Surrogate-model predictions for real and hypothetical materials (not first-principles results)

With ML-r2SCAN meta-GGA, we obtain for Li2ZrSnHgS5 [P2/c] (at 300 K) a monoisotopic lattice thermal conductivity of 0.9 W/m-K.

Calculations on NiGaZnSm2N5O20 [P21/c] (temperature: 300) with ML-r2SCAN meta-GGA yield a direction-averaged phonon thermal conductivity of the isotopically pure crystal at 300 K from the Boltzmann transport equation with r2SCAN of 1.2 W/m-K.

With ML-r2SCAN meta-GGA, we obtain for Al2Pr2P2O11 [I-4] (temperature: 300) a direction-averaged phonon thermal conductivity of the isotopically pure crystal at 300 K from the Boltzmann transport equation with r2SCAN of 4 W/m-K.

Calculations on PbGe4O9 [C2] (at 300 K) with ML-r2SCAN meta-GGA yield a monoisotopic lattice thermal conductivity of 2.7 W/m-K.

Calculations on russellite WBi2O6 (temperature: 300) with ML-r2SCAN meta-GGA yield a direction-averaged phonon thermal conductivity of the isotopically pure crystal at 300 K from the Boltzmann transport equation with r2SCAN of 1.9 W/m-K.

With ML-r2SCAN meta-GGA, we obtain for Li2InTi(PO4)3 [Cc] a direction-averaged phonon thermal conductivity of the isotopically pure crystal at 300 K from the Boltzmann transport equation with r2SCAN of 2.4 W/m-K.

With ML-r2SCAN+U, we obtain for melilite-type V2CoK2O7 (300 K) a monoisotopic lattice thermal conductivity of 1.0 W/m-K.

Calculations on AgLaSr2F8 [I4/mmm] with ML-r2SCAN meta-GGA yield a direction-averaged phonon thermal conductivity of the isotopically pure crystal at 300 K from the Boltzmann transport equation with r2SCAN of 2.7 W/m-K.

With ML-r2SCAN+rVV10, we obtain for GaAgSeO [Cc] a direction-averaged phonon thermal conductivity of the isotopically pure crystal at 300 K from the Boltzmann transport equation with r2SCAN of 0.7 W/m-K.

With ML-r2SCAN+rVV10, we obtain for Cs2NiTeSeS6 [P21/c] (at 300 K) a monoisotopic lattice thermal conductivity of 0.6 W/m-K.

Calculations on Pu3Mn5AsO18 [P42/mnm] (at 300 K) with ML-r2SCAN+U yield a monoisotopic lattice thermal conductivity of 7 W/m-K.

Calculations on RhBr3 [Pnma] (300 K) with ML-r2SCAN+rVV10 yield a monoisotopic lattice thermal conductivity of 4 W/m-K.

With ML-r2SCAN+rVV10, we obtain for WAg2CaS4 [P1] (300 K) a monoisotopic lattice thermal conductivity of 0.6 W/m-K.

Calculations on BaYb2CoO5 [Pnma] (at 300 K) with ML-r2SCAN+U yield a monoisotopic lattice thermal conductivity of 3 W/m-K.

With ML-r2SCAN meta-GGA, we obtain for Al6Sc4MgO16 [Cm] (300 K) a monoisotopic lattice thermal conductivity of 13 W/m-K.

With ML-r2SCAN meta-GGA, we obtain for CdPrRbS3 [P63mc] (300 K) a monoisotopic lattice thermal conductivity of 1.5 W/m-K.